Estimated by a model fitted to DFT

[estimated hybrid DFT (HSE06)] β-Si3N4 (P63/m), Fe on Si's site next to Mg on Si's site: binding energy of the complex (positive means attraction) for Fe_Si²⁻ + Mg_Si²⁻ ⇌ (Fe_Si–Mg_Si)⁴⁻ = -1.99 eV
[ML-estimated hybrid DFT (HSE06)] tungstenite (WS₂) (P6₃/mmc), copper–aluminum defect pair (Cuᵢ–Al_W): binding energy of the complex (positive means attraction) for Al_W⁻ + Cuᵢ⁺ ⇌ (Al_W–Cuᵢ)⁰ = 0.81 eV
[ML-hybrid DFT (HSE06)] diamond-cubic Ge, oxygen–sodium defect pair (Oᵢ–Naᵢ): binding energy of the complex (positive means attraction) for Naᵢ⁺ + Oᵢ⁰ ⇌ (Naᵢ–Oᵢ)⁺ = 0.37 eV
[estimated hybrid DFT (HSE06)] wurtzite AlN (P6₃mc), zirconium–tantalum defect pair (Zr_Al–Ta_Al): binding energy of the complex (positive means attraction) for Fermi energy at the conduction band edge = 1.34 eV
[ML-estimated hybrid DFT (HSE06)] sinoite (Si₂N₂O), nickel–hafnium defect pair (Niᵢ–Hf_Si): binding energy of the complex (positive means attraction) for Hf_Si⁰ + Niᵢ²⁺ ⇌ (Hf_Si–Niᵢ)²⁺ = 0.31 eV
[estimated hybrid DFT (HSE06)] β-Ga₂O₃, silicon–phosphorus defect pair (Si_Ga–P_Ga): binding energy of the complex (positive means attraction) for Fermi energy at mid-gap = -0.48 eV
[surrogate hybrid DFT (HSE06)] CuAu-I ordered InGaAs₂, nickel–magnesium defect pair (Niᵢ–Mg_In), ordered alloy: binding energy of the complex (positive means attraction) for Fermi energy at the conduction band edge = 0.22 eV
[ML-hybrid DFT (HSE06)] cubic Y2O3 (Ia-3), Nb on Y's site next to interstitial Mn: binding energy of the complex (positive means attraction) for Fermi energy at the conduction band edge = 0.74 eV
[ML-estimated hybrid DFT (HSE06)] Ga1 In1 O4 Zn1 (P2/m), iron–magnesium defect pair (Feᵢ–Mg_Zn), ordered alloy: binding energy of the complex (positive means attraction) for Mg_Zn⁰ + Feᵢ³⁺ ⇌ (Mg_Zn–Feᵢ)³⁺ = -0.02 eV
[estimated hybrid DFT (HSE06)] cubic ZnSe, vacancy–silicon defect pair (V_Se–Si_Zn): binding energy of the complex (positive means attraction) for Si_Zn⁰ + V_Se⁰ ⇌ (Si_Zn–V_Se)⁰ = 1.51 eV
[ML-predicted hybrid DFT (HSE06)] rutile GeO₂ (P4₂/mnm), beryllium–selenium defect pair (Beᵢ–Se_O): binding energy of the complex (positive means attraction) for Se_O²⁺ + Beᵢ²⁺ ⇌ (Se_O–Beᵢ)⁴⁺ = -0.91 eV
[ML-predicted hybrid DFT (HSE06)] baddeleyite (ZrO₂), oxygen divacancy (V_O–V_O): binding energy of the complex (positive means attraction) for V_O⁰ + V_O⁰ ⇌ (V_O–V_O)⁰ = 0.12 eV
[ML-estimated hybrid DFT (HSE06)] tetragonal SrTiO₃ (I4/mcm), nitrogen–gallium defect pair (N_O–Ga_O): binding energy of the complex (positive means attraction) for Ga_O⁵⁺ + N_O⁻ ⇌ (Ga_O–N_O)⁴⁺ = 1.1 eV
[ML-estimated hybrid DFT (HSE06)] 3C-SiC, sodium–nitrogen defect pair (Naᵢ–Nᵢ): binding energy of the complex (positive means attraction) for Nᵢ⁺ + Naᵢ⁺ ⇌ (Nᵢ–Naᵢ)²⁺ = 0.03 eV
[ML-estimated hybrid DFT (HSE06)] α-Al₂O₃, lanthanum–indium defect pair (La_Al–In_Al): binding energy of the complex (positive means attraction) for Fermi energy at mid-gap = 0.12 eV
[ML-predicted hybrid DFT (HSE06)] sphalerite-type CdTe, silicon–sodium defect pair (Si_Cd–Na_Cd): binding energy of the complex (positive means attraction) for Na_Cd⁻ + Si_Cd²⁺ ⇌ (Na_Cd–Si_Cd)⁺ = 0.69 eV
[surrogate hybrid DFT (HSE06)] HfO2 (Pca21), Ta on Hf's site next to Te on O's site: binding energy of the complex (positive means attraction) for neutral defects = 0.71 eV
[surrogate hybrid DFT (HSE06)] zincblende GaP, oxygen–beryllium defect pair (O_P–Be_Ga): binding energy of the complex (positive means attraction) for Be_Ga⁻ + O_P⁺ ⇌ (Be_Ga–O_P)⁰ = 0.91 eV
[surrogate hybrid DFT (HSE06)] diamond cubic Si (Fd-3m), Ag on Si's site next to N on Si's site: binding energy of the complex (positive means attraction) for neutral defects = 1.88 eV
[surrogate hybrid DFT (HSE06)] C (Fd-3m), N on C's site next to O on C's site: binding energy of the complex (positive means attraction) for N_C⁺ + O_C⁰ ⇌ (N_C–O_C)⁺ = 2.51 eV
[surrogate hybrid DFT (HSE06)] wurtzite ZnO (P6₃mc), nitrogen–fluorine defect pair (N_O–F_O): binding energy of the complex (positive means attraction) for F_O⁺ + N_O⁰ ⇌ (F_O–N_O)⁺ = 0.09 eV
[ML-predicted hybrid DFT (HSE06)] fluorite CeO₂, nickel–manganese defect pair (Niᵢ–Mnᵢ): binding energy of the complex (positive means attraction) for Mnᵢ⁴⁺ + Niᵢ³⁺ ⇌ (Mnᵢ–Niᵢ)⁷⁺ = -1.18 eV
[surrogate hybrid DFT (HSE06)] molybdenite (MoS₂) (P6₃/mmc), niobium–calcium defect pair (Nb_Mo–Ca_Mo): binding energy of the complex (positive means attraction) for Ca_Mo²⁻ + Nb_Mo⁻ ⇌ (Ca_Mo–Nb_Mo)³⁻ = -0.96 eV
[estimated hybrid DFT (HSE06)] cubic In₂O₃, phosphorus–iodine defect pair (P_O–I_O): binding energy of the complex (positive means attraction) for neutral defects = 1.17 eV
[estimated hybrid DFT (HSE06)] wurtzite GaN (P6₃mc), beryllium–vacancy defect pair (Beᵢ–V_Ga): binding energy of the complex (positive means attraction) for V_Ga⁻ + Beᵢ²⁺ ⇌ (V_Ga–Beᵢ)⁺ = 3.5 eV
[ML-estimated hybrid DFT (HSE06)] zincblende SiGe, interstitial fluorine atom paired with a vanadium-on-silicon substitution, ordered alloy: binding energy of the complex (positive means attraction) for vanadium_Si⁰ + Fᵢ⁻ ⇌ (vanadium_Si–Fᵢ)⁻ = 0.41 eV
[ML-hybrid DFT (HSE06)] zircon-type ZrSiO₄, magnesium–aluminum defect pair (Mg_Si–Al_Si): binding energy of the complex (positive means attraction) for Al_Si⁺ + Mg_Si⁺ ⇌ (Al_Si–Mg_Si)²⁺ = 0.77 eV
[surrogate hybrid DFT (HSE06)] low quartz (SiO₂), carbon–silver defect pair (Cᵢ–Ag_Si): binding energy of the complex (positive means attraction) for Fermi energy at the conduction band edge = -2 eV
[ML-hybrid DFT (HSE06)] hafnon (HfSiO₄), vacancy–cadmium defect pair (V_Hf–Cd_Hf): binding energy of the complex (positive means attraction) for Cd_Hf²⁻ + V_Hf⁴⁻ ⇌ (Cd_Hf–V_Hf)⁶⁻ = -1.99 eV